Surrogate-model predictions.

Compound  Space group  System  Method  Formation energy E_f [eV]
Sc8TaO4(AsO4)7  I-42m  neutral O vacancy, O-rich  ML-r2SCAN  1.96
rhombohedral MnAl2Ga4  R-3m  neutral manganese vacancy, Mn-rich growth conditions  ML-r2SCAN  1.10
rhombohedral SnTa(PO4)3  R3c  neutral oxygen vacancy, O-rich growth conditions  ML-HSE06  4.23
tetragonal lanthanum oxytelluride  I4/mmm  neutral oxygen vacancy, O-rich growth conditions  ML-r2SCAN  6.94
monoclinic Li3Mn8O16  Pm  neutral oxygen vacancy, O-rich growth conditions  ML-r²SCAN+U  2.10
rhombohedral LaAgSeS  R-3m  neutral sulfur vacancy, S-rich growth conditions  ML-r²SCAN+rVV10  3.46
monoclinic TaY35N19  Cm  neutral nitrogen vacancy, N-rich growth conditions  ML-r2SCAN  4.00
CuAlSn2O6  P42/mnm  neutral Sn vacancy, Sn-rich  ML-r2SCAN  3.17
orthorhombic CaBiGe  Cmcm  neutral germanium vacancy, Ge-rich growth conditions  ML-r²SCAN+rVV10  0.82
monoclinic CaBi2ZrS6  C2/m  neutral sulfur vacancy, S-rich growth conditions  ML-r²SCAN+rVV10  2.37
cubic AgFeRhAl  F-43m  neutral iron vacancy, Fe-rich growth conditions  ML-r2SCAN  0.13
rhombohedral Au3InSnS2  R-3m  neutral sulfur vacancy, S-rich growth conditions  ML-r2SCAN  1.65
cubic Fe2VSn  F-43m  neutral tin vacancy, Sn-rich growth conditions  ML-r2SCAN  1.74
monoclinic TiNb5C6  C2/m  neutral carbon vacancy, C-rich growth conditions  ML-r2SCAN  0.20
InSb  F-43m  neutral Sb vacancy, Sb-rich  ML-r²SCAN+rVV10  2.71
tetragonal Mg2IrH5  I4mm  neutral iridium vacancy, Ir-rich growth conditions  ML-r2SCAN  1.95
tetragonal LaTiGe2  P4/nmm  neutral lanthanum vacancy, La-rich growth conditions  ML-r²SCAN+rVV10  4.10
monoclinic RbSr3Ir6O19  P21  neutral oxygen vacancy, O-rich growth conditions  ML-r2SCAN  0.38
Hf2TiN2  Pnma  neutral N vacancy, N-rich  ML-r2SCAN  4.01
hexagonal HfCr2AlB2  P63/mmc  neutral aluminum vacancy, Al-rich growth conditions  ML-r2SCAN  2.97
hexagonal BaHTi  P63/mmc  neutral titanium vacancy, Ti-rich growth conditions  ML-r2SCAN  1.09
trigonal Th2N2Se  P-3m1  neutral nitrogen vacancy, N-rich growth conditions  ML-r2SCAN  4.02
Mn2GeSe4 olivine  -  neutral selenium vacancy, Se-rich growth conditions  ML-r2SCAN  1.67
orthorhombic Sr2La3Si2Ge5  Cmcm  neutral silicon vacancy, Si-rich growth conditions  ML-r2SCAN  0.79